Surrogate-model predictions

1. Pm-3m YbIn(111) on Pbcn W2C(010): surrogate r2SCAN+rVV10 work per unit area to separate the interface into two free surfaces 3.34 J m-2
2. Nb2O5(100) covered by PdSi(011): surrogate r2SCAN+rVV10 (remark: this method failed a lab check: work of separation) work per unit area to separate the interface into two free surfaces 1.11 J m-2
3. MgWO4(110) covered by Sc4C3(110): surrogate r2SCAN+rVV10 work per unit area to separate the interface into two free surfaces 3.25 J m-2
4. CuAl2(110) covered by tetragonal MoO2(100): surrogate r2SCAN+rVV10 work per unit area to separate the interface into two free surfaces 2.46 J m-2
5. Pm-3m ScAl3(110) on Pnma SrNbO3(010): surrogate r2SCAN+rVV10 work per unit area to separate the interface into two free surfaces 2.18 J m-2
6. ZrSi2(001) covered by HfTe2(0001): surrogate r2SCAN+rVV10 work per unit area to separate the interface into two free surfaces 0.61 J m-2
7. Cu2CdSiTe4(001) covered by In4Se3(010): surrogate r2SCAN+rVV10 work per unit area to separate the interface into two free surfaces 0.27 J m-2
8. Ta2Ni(110) covered by Sn(100): surrogate r2SCAN+rVV10 work per unit area to separate the interface into two free surfaces 3.35 J m-2
9. P21/m HfTe3(001) on P21/c Ca3WO6(001): surrogate r2SCAN+rVV10 (remark: this method failed a lab check: work of separation) work per unit area to separate the interface into two free surfaces 0.47 J m-2
10. GaP(100) covered by AgCl(100): surrogate r2SCAN+rVV10 work per unit area to separate the interface into two free surfaces 1.02 J m-2
11. C2/c Cu6Sn5(110) on Pm-3m TiIr3(110): surrogate r2SCAN+rVV10 work per unit area to separate the interface into two free surfaces 3.95 J m-2
12. hexagonal MoS2(0001) covered by K2HgO2(001): surrogate r2SCAN+rVV10 work per unit area to separate the interface into two free surfaces 0.29 J m-2
13. Fm-3m LiCl(100) on Fd-3m Ca2Nb2O7(110): surrogate r2SCAN+rVV10 work per unit area to separate the interface into two free surfaces 0.57 J m-2
14. Ba2Nb5O9(001) covered by V3Sb(110): surrogate r2SCAN+rVV10 work per unit area to separate the interface into two free surfaces 3.08 J m-2
15. Bi2O2Se(103) covered by ScGe2(010): surrogate r2SCAN+rVV10 (remark: this method failed a lab check: work of separation) work per unit area to separate the interface into two free surfaces 1.77 J m-2
16. AgScSe2(10-10) covered by CoGa(110): surrogate r2SCAN+rVV10 (remark: this method failed a lab check: work of separation) work per unit area to separate the interface into two free surfaces 1.27 J m-2
17. AgAlSe2(103) covered by Pt6Si5(001): surrogate r2SCAN+rVV10 (remark: this method failed a lab check: work of separation) work per unit area to separate the interface into two free surfaces 1.38 J m-2
18. Rb2S5(001) covered by InGaP2(100) [zincblende (110)]: surrogate r2SCAN+rVV10 work per unit area to separate the interface into two free surfaces 0.33 J m-2
19. NiAl(110) covered by ScPt3(111): surrogate r2SCAN+rVV10 work per unit area to separate the interface into two free surfaces 3.78 J m-2
20. K2PtCl4(001) covered by MgTe2(100): surrogate r2SCAN+rVV10 work per unit area to separate the interface into two free surfaces 0.2 J m-2
21. Ba3As14(010) covered by TiS3(001): surrogate r2SCAN+rVV10 work per unit area to separate the interface into two free surfaces 0.21 J m-2
22. Ge(111) covered by Ni(111): surrogate r2SCAN+rVV10 (remark: this method failed a lab check: work of separation) work per unit area to separate the interface into two free surfaces 2.8 J m-2
23. SrHg(110) covered by TiSi2(021) (Cmcm): surrogate r2SCAN+rVV10 work per unit area to separate the interface into two free surfaces 1.78 J m-2
24. Ta3AlC2(0001) covered by TiIr3(100): surrogate r2SCAN+rVV10 work per unit area to separate the interface into two free surfaces 6.85 J m-2